Approximate values from a learned model for possibly hypothetical materials

## Ti3Be4C5 (R-3m)
ML-r2SCAN meta-GGA results
room-temperature resistivity: 14 μΩ cm